hexagonal Zr (P6/mmm), dilute solid solution of titanium by ML-r²SCAN -> solution energy E_sol (elemental solute reference) 0.26 eV